Surrogate-model predictions

{"compound": "α-GaN", "system": "F(N)–Re(Ga) center", "method": "ML-HSE06", "remark": "shallow levels aren't counted", "transition level above valence band (0/-1) [eV]": 3.08}
{"compound": "HfO2", "space_group": "Pca21", "system": "In on Hf's site next to P on O's site", "method": "surrogate HSE06", "remark": "shallow levels aren't counted", "transition level above valence band (+6/+4) [eV]": 1.42}
{"compound": "BN", "space_group": "F-43m, cubic", "system": "Ca(B)–Cu(i) center", "method": "ML-HSE06", "remark": "shallow levels aren't counted", "transition level above valence band (0/-2) [eV]": 5.5}
{"compound": "beta-Si3N4", "space_group": "P63/m, hexagonal", "system": "O(N)–Re(Si) center", "method": "estimated HSE06", "remark": "shallow levels aren't counted", "transition level above valence band (+1/0) [eV]": 3}
{"compound": "monoclinic ZrO2", "system": "Be(i)–C(i) center", "method": "ML-predicted HSE06", "binding energy (positive if they attract) (between neutral defects) [eV]": 3.68}
{"compound": "4H-SiC", "system": "complex formed by S on the C site and the vanadium interstitial", "method": "ML-estimated HSE06", "remark": "shallow levels aren't counted", "transition level above valence band (+2/+1) [eV]": 1.57}
{"compound": "Pt", "space_group": "Fm-3m, cubic", "system": "Pt-vacancy-assisted migration of Pt-site Re, fcc", "method": "ML-predicted r²SCAN", "migration barrier [eV]": 1.72}
{"compound": "ZnGaInO4", "space_group": "P2/m, monoclinic", "system": "Fe(i) diffusion, ordered crystalline, net charge +4", "method": "ML-predicted r²SCAN", "migration barrier [eV]": 1.48}
{"compound": "GaAs", "space_group": "F-43m, cubic", "system": "As-vacancy-assisted migration of As-site S, zinc-blende, net charge 0", "method": "estimated r²SCAN", "migration barrier [eV]": 2.56}
{"compound": "β-Ga2O3", "space_group": "C2/m", "system": "C on O's site next to Ge on Ga's site", "method": "estimated HSE06", "remark": "shallow levels aren't counted", "transition level above valence band (+5/+1) [eV]": 1.95}
{"compound": "rutile TiO2", "space_group": "P42/mnm", "system": "Be on Ti's site next to interstitial H", "method": "ML-predicted HSE06", "binding energy (positive if they attract) (between neutral defects) [eV]": 2.85}
{"compound": "θ-Al2O3", "system": "Si(O)–H(i) center", "method": "estimated HSE06", "remark": "shallow levels aren't counted", "transition level above valence band (+5/+3) [eV]": 1.19}
{"compound": "HfSiO4", "space_group": "I41/amd, tetragonal", "system": "N(O)–Ti(Hf) center", "method": "estimated HSE06", "remark": "shallow levels aren't counted", "transition level above valence band (+3/+2) [eV]": 1.14}
{"compound": "rhombohedral perovskite AlLaO3", "system": "Cu(Al)–Mg(La) center", "method": "ML-HSE06", "remark": "shallow levels aren't counted", "transition level above valence band (0/-1) [eV]": 0.66}
{"compound": "Ge", "space_group": "Fd-3m, cubic", "system": "Mn(i) diffusion, diamond-cubic, net charge 0", "method": "ML-estimated r²SCAN", "migration barrier [eV]": 0.33}
{"compound": "bixbyite In2O3", "space_group": "Ia-3", "system": "Mo on In's site next to interstitial Ni", "method": "ML-predicted HSE06", "binding energy (positive if they attract) (Mo_In(+2) + Ni_i(+2) → Mo_In–Ni_i(+4)) [eV]": -1.52}